These calculated values have been blurred a little, so none is exact

alpha-alumina, complex formed by a carbon dopant on an oxygen site and a magnesium dopant on an aluminum site | approximate hybrid DFT (HSE06) (remark: C_O–Mg_Al(+5) may not be converged; C_O(+6) may not be converged) | binding energy (positive if they attract) (Fermi level at the valence band's top) 2.55 eV
α-quartz silica (#154), complex formed by a boron dopant on a silicon site and a phosphorus dopant on a silicon site | approximate hybrid DFT (HSE06) (remark: the host may rearrange around B_Si–P_Si(-2)) | transition level above valence band (0/-2) 6.71 eV
monoclinic hafnium oxide (#14), complex formed by a strontium dopant on a hafnium site and a tantalum dopant on a hafnium site | approximate hybrid DFT (HSE06) | binding energy (positive if they attract) (Sr_Hf(-2) + Ta_Hf(0) → Sr_Hf–Ta_Hf(-2)) 0.34 eV
HfZrO4 (Pc), Ga on Hf's site next to La on Zr's site, an ordered alloy | approximate hybrid DFT (HSE06) (remark: the host may rearrange around Ga_Hf–La_Zr(0)) | transition level above valence band (0/-2) 1.58 eV
wurtzite GaN (P63mc), C on Ga's site next to O on N's site | approximate hybrid DFT (HSE06) | binding energy (positive if they attract) (C_Ga(+1) + O_N(+1) + e⁻ → C_Ga–O_N(+1)) 1.72 eV
diamond cubic silicon (#227), complex formed by a substitutional selenium atom and interstitial fluorine | approximate hybrid DFT (HSE06) | binding energy (positive if they attract) (between neutral defects) 1.35 eV